Pm-3m VRh3(110) on P42/nmc ZrO2(100); ML-r2SCAN+rVV10 with HSE06 band edges (remark: this method failed a lab check); Φ$_{Bn}$ 1.76 eV